Values estimated by a neural network for materials that may not exist (not first-principles results):

Compound & Symmetry & Theory & Predicted bandgap [eV] \\
\hline
Zn$_{3}$Cu$_{3}$(PO$_{4}$)$_{4}$ & P2$_{1}$/c, #14 & ML-HSE06 & 3.92 \\